# Surrogate-model predictions for possibly hypothetical materials (not first-principles results)

Compound  Symmetry  System  Theory  Result
triclinic LiCo(SbO₄)(OH)  P-1, triclinic  -  ML-r2SCAN meta-GGA  bulk modulus 117 GPa
HfZrSn2O6  R3m  (11-20) surface  ML-r2SCAN meta-GGA  ionization potential 5.3 eV
orthorhombic GeSb  Pbcn, orthorhombic  Sb interstitial migration, path: the easiest  ML-HSE06 on a learned potential's paths  migration barrier 0.3 eV
orthorhombic ScPd(010) surface  Cmcm, orthorhombic  -  ML-GGA-PBEsol  work function 3.5 eV